Note: every value here is a machine-learned estimate of the named method's result; none was calculated or measured. Some random noise has been added.

The interstitial detachment energy (cost of moving the added interstitial far from the cluster, all species neutral) for an extra Pd atom between lattice sites held at a vacancy whose nearest neighbours include three Al in diamond-cubic Ge, according to ML-estimated HSE06 hybrid DFT, is 3.24 eV.
[ML-estimated HSE06 hybrid DFT] The binding energy of the complex (neutral pair from neutral constituents, energy released on pairing) for a complex of Mg on a lattice site and an interstitial F atom in diamond-cubic Ge is 1.5 eV.
Turning to the Pd interstitial attached to a complex of one vacancy and two Ga on adjoining lattice sites in α-Ge, the ML-estimated HSE06 hybrid DFT capture energy (drop in energy on adding one neutral interstitial to the neutral cluster) amounts to about 3.1 eV.
Estimated capture energy (drop in energy on adding one neutral interstitial to the neutral cluster) for the AsV cluster in diamond cubic Si after capturing Ni at an interstitial site (ML-estimated HSE06 hybrid DFT): 3.6 eV.
The ML-estimated HSE06 hybrid DFT functional places the stepwise interstitial binding energy for the Co interstitial bound to a single C3V defect in diamond-cubic Ge (remark: all defects neutral) at 2.6 eV.
The ML-estimated HSE06 hybrid DFT prediction for the interstitial-to-cluster binding energy of the B interstitial bound to a vacancy whose nearest neighbours include one Bi in diamond-cubic germanium (remark: all defects neutral) is about 4.6 eV.
For reference, the ML-estimated HSE06 hybrid DFT total vacancy-dopant binding energy for a vacancy whose nearest neighbours include two In in Si-I (remark: all defects neutral) is 3.34 eV.
ML-estimated HSE06 hybrid DFT predicts the interstitial-to-cluster binding energy for the Zr interstitial trapped by the N3V cluster in diamond-cubic Ge (remark: all defects neutral) to be 4.4 eV.
With the ML-estimated HSE06 hybrid DFT functional, the capture energy (drop in energy on adding one neutral interstitial to the neutral cluster) for the complex formed when F at an interstitial site joins the vacancy-centred SbV cluster in α-germanium works out to 1.6 eV.
For reference, the ML-estimated HSE06 hybrid DFT interstitial trapping energy for W at an interstitial site held at a monovacancy with three B substituted in its first shell in diamond cubic Si (Fd-3m) (remark: all defects neutral) is about 4.5 eV.
For the association energy for neutral defects (energy cost of separating the pair) for fluorine in an interstitial position adjacent to niobium incorporated on the germanium sublattice (F_i–Nb_Ge) in zinc-blende Si0.5Ge0.5 (an ordered alloy), the ML-estimated HSE06 hybrid DFT value is 2.2 eV.
For H on Si's site next to interstitial Al in zinc-blende SiGe (F-43m, an ordered alloy), the ML-estimated HSE06 hybrid DFT E_bind (positive = bound) for neutral pair from neutral constituents is 4.7 eV.
According to ML-estimated HSE06 hybrid DFT, the association energy (neutral defects, positive = bound) for the Se_Ge-Ru_Ge associate in zinc blende Si0.5Ge0.5 (ordered alloy phase) equals 1.7 eV.
